Output of a DFT surrogate for possibly hypothetical materials (not calculations):

Calculations on β-Al0.75In0.25GaO3/β-Al1.25Ga0.75O3 on β-Al0.5Ga1.5O3(−201) with an ML model of a dielectric-dependent hybrid + SOC (remark: this method failed a lab check) yield a hole barrier from the first layer into the second of 0.4 eV.
Calculations on the (001) facet of Er3ScBe3Cd3S12 (P2_1/m, No. 11) (from the bulk band edges) with ML-HSE06 hybrid DFT (remark: 4f levels left out) yield an ionization energy of 6.6 eV.
With ML-r2SCAN meta-GGA, we obtain for NbBe6Si6 (P6/mmm, No. 191) (remark: without LO-TO splitting) a top optical phonon of 636 cm-1.
With ML-r2SCAN meta-GGA, we obtain for Ti11IrB24 (R-3m, No. 166) a bulk modulus of 268 GPa.
With ML-r2SCAN+rVV10, we obtain for (HfO2)0.52(TiO2)0.37(PbO)0.11 glass (remark: a learned potential made the glass) a density of 7.5 g/cm³.
Calculations on PrCu4Fe8 (I4/mmm, No. 139) with ML-r2SCAN meta-GGA yield a phonon-limited resistivity at 300 K of 27 μΩ cm.
Calculations on the BP(110)/rhombohedral Al2O3(0001) heterojunction, fit 2 with ML-r2SCAN+rVV10 with HSE06 band edges yield a valence offset (film less substrate) of 2.1 eV.
Calculations on Sc2O3(110) covered by ScSb(100) with ML-r2SCAN+rVV10 (remark: this method failed a lab check) yield a work of separation of 0.9 J/m².
With ML-HSE06 hybrid DFT, we obtain for SrSb2Te4 (R-3m, No. 166) an estimated band gap of 0.8 eV.
With ML-DFT (PBEsol), we obtain for TiTa3V8B8C4 (Cmmm, No. 65) a bulk modulus of 294 GPa.
Calculations on MnCoB (Pnma) with ML-r2SCAN meta-GGA yield a mean linear thermal expansion at 300 K of 9 ppm/K.
Calculations on Si0.68Al0.24Ti0.08O0.999N0.587 glass with ML-r2SCAN meta-GGA (remark: a learned potential made the glass) yield a formation energy of -2.2 eV/atom.